{"compound": "GaAs0.5Sb0.5/AlP on AlAs(001)", "method": "ML-HSE06 + spin-orbit coupling", "remark": "this method failed a lab check", "valence band offset Ev(first layer) − Ev(second layer) [eV]": 1.5}
{"compound": "MgxZn1−xO (x = 0.25)/AlN interface, coherently strained to (0001)-oriented ZnO", "method": "ML-HSE06 + spin-orbit coupling", "remark": "this method failed a lab check", "valence band offset Ev(first layer) − Ev(second layer) [eV]": 0.3}
{"compound": "Cd0.1875Mg0.8125S0.6875Te0.3125/HgxMg1−xSe (x = 0.4375) interface, coherently strained to (001)-oriented Cd0.375Mg0.625Se", "method": "ML-HSE06 + spin-orbit coupling", "remark": "this method failed a lab check", "valence band offset Ev(first layer) − Ev(second layer) [eV]": 0.1}
{"compound": "GaAs/In0.3125Al0.25Ga0.4375As interface, coherently strained to (001)-oriented InP", "method": "ML-HSE06 + spin-orbit coupling", "remark": "this method failed a lab check", "valence band offset Ev(first layer) − Ev(second layer) [eV]": 0.2}
{"compound": "In0.25Ga0.75As0.1875Sb0.8125/Hg0.5Zn0.25Mg0.25Se interface, coherently strained to (001)-oriented AlSb", "method": "ML-HSE06 + spin-orbit coupling", "remark": "this method failed a lab check", "valence band offset Ev(first layer) − Ev(second layer) [eV]": 1.0}
{"compound": "Si0.21875Ge0.75Sn0.03125/Zn0.8125Cd0.125Mg0.0625S0.125Se0.875 interface, coherently strained to (001)-oriented Si", "method": "ML-HSE06 + spin-orbit coupling", "remark": "this method failed a lab check", "valence band offset Ev(first layer) − Ev(second layer) [eV]": 1.5}
{"compound": "Si/InxGa1−xP (x = 0.3125) interface, coherently strained to (001)-oriented GaAs", "method": "ML-HSE06 + spin-orbit coupling", "remark": "this method failed a lab check", "valence band offset Ev(first layer) − Ev(second layer) [eV]": 0.3}
{"compound": "Al0.5Ga0.5As0.9375P0.0625/Cd0.0625Mg0.9375S0.75Se0.25 interface, coherently strained to (110)-oriented Ge", "method": "ML-HSE06 + spin-orbit coupling", "remark": "this method failed a lab check", "valence band offset Ev(first layer) − Ev(second layer) [eV]": 2.1}
{"compound": "In0.3125Ga0.6875As0.75Sb0.25/Hg0.5Cd0.5S0.8125Te0.1875 on In0.375Ga0.625As(001)", "method": "ML-HSE06 + spin-orbit coupling", "remark": "this method failed a lab check", "valence band offset Ev(first layer) − Ev(second layer) [eV]": 0.7}
{"compound": "Al0.6875Ga0.3125As0.5Sb0.5/AlxGa1−xSb (x = 0.625) interface, coherently strained to (001)-oriented GaSb", "method": "ML-HSE06 + spin-orbit coupling", "remark": "this method failed a lab check", "valence band offset Ev(first layer) − Ev(second layer) [eV]": -0.2}
{"compound": "Hg0.375Zn0.625S/Zn0.3125Cd0.6875S0.9375Se0.0625 on GaAs(110)", "method": "ML-HSE06 + spin-orbit coupling", "remark": "this method failed a lab check", "valence band offset Ev(first layer) − Ev(second layer) [eV]": 0.2}
{"compound": "AlAs0.4375P0.5625/Al0.75Ga0.25As0.375P0.625 on GaP(001)", "method": "ML-HSE06 + spin-orbit coupling", "remark": "this method failed a lab check", "valence band offset Ev(first layer) − Ev(second layer) [eV]": -0.1}
{"compound": "In0.125Al0.875As0.625Sb0.375/AlAs interface, coherently strained to (001)-oriented GaAs", "method": "ML-HSE06 + spin-orbit coupling", "remark": "this method failed a lab check", "valence band offset Ev(first layer) − Ev(second layer) [eV]": 0.8}
{"compound": "In0.5625Al0.4375As0.6875Sb0.3125/In0.5625Al0.1875Ga0.25As interface, coherently strained to (001)-oriented GaSb", "method": "ML-HSE06 + spin-orbit coupling", "remark": "this method failed a lab check", "valence band offset Ev(first layer) − Ev(second layer) [eV]": 0.0}
{"compound": "ZnTe/In0.75Ga0.25As0.5P0.5 on InP(110)", "method": "ML-HSE06 + spin-orbit coupling", "remark": "this method failed a lab check", "valence band offset Ev(first layer) − Ev(second layer) [eV]": 0.3}
{"compound": "AlxGa1−xSb (x = 0.5)/InxAl1−xAs (x = 0.8125) interface, coherently strained to (001)-oriented InAs", "method": "ML-HSE06 + spin-orbit coupling", "remark": "this method failed a lab check", "valence band offset Ev(first layer) − Ev(second layer) [eV]": 0.5}
{"compound": "In0.3125Ga0.6875As0.875Sb0.125/Al0.3125Ga0.6875As0.6875Sb0.3125 interface, coherently strained to (001)-oriented In0.25Al0.75As", "method": "ML-HSE06 + spin-orbit coupling", "remark": "this method failed a lab check", "valence band offset Ev(first layer) − Ev(second layer) [eV]": 0.0}
{"compound": "Si1−xGex (x = 0.875)/ZnS1−xSex (x = 0.625) interface, coherently strained to (001)-oriented Si0.03Ge0.97", "method": "ML-HSE06 + spin-orbit coupling", "remark": "this method failed a lab check", "valence band offset Ev(first layer) − Ev(second layer) [eV]": 1.5}
{"compound": "In0.5Al0.3125Ga0.1875As/AlP interface, coherently strained to (001)-oriented In0.3125Ga0.6875Sb", "method": "ML-HSE06 + spin-orbit coupling", "remark": "this method failed a lab check", "valence band offset Ev(first layer) − Ev(second layer) [eV]": 0.3}
{"compound": "In0.4375Al0.5625As0.875P0.125/GaP0.8125Sb0.1875 on GaAs(001)", "method": "ML-HSE06 + spin-orbit coupling", "remark": "this method failed a lab check", "valence band offset Ev(first layer) − Ev(second layer) [eV]": -0.2}
{"compound": "In0.8125Al0.1875As0.5Sb0.5/InxAl1−xSb (x = 0.125) interface, coherently strained to (001)-oriented GaSb", "method": "ML-HSE06 + spin-orbit coupling", "remark": "this method failed a lab check", "valence band offset Ev(first layer) − Ev(second layer) [eV]": 0.0}
{"compound": "In0.3125Al0.6875As0.8125Sb0.1875/In0.5625Al0.3125Ga0.125P interface, coherently strained to (001)-oriented AlP", "method": "ML-HSE06 + spin-orbit coupling", "remark": "this method failed a lab check", "valence band offset Ev(first layer) − Ev(second layer) [eV]": 0.8}
{"compound": "GaAs0.5625Sb0.4375/In0.8125Al0.1875As on InP(001)", "method": "ML-HSE06 + spin-orbit coupling", "remark": "this method failed a lab check", "valence band offset Ev(first layer) − Ev(second layer) [eV]": 0.4}
{"compound": "In0.1875Al0.625Ga0.1875Sb/InAs1−xPx (x = 0.5625) interface, coherently strained to (110)-oriented GaSb", "method": "ML-HSE06 + spin-orbit coupling", "remark": "this method failed a lab check", "valence band offset Ev(first layer) − Ev(second layer) [eV]": 0.6}